These calculated values have been blurred a little, so none is exact

At the approximate HSE06 level, the nitrogen-tin pair (NO–SnHf) in monoclinic hafnia shows a transition level ε(2+/+) measured down from the CBM of 3.47 eV.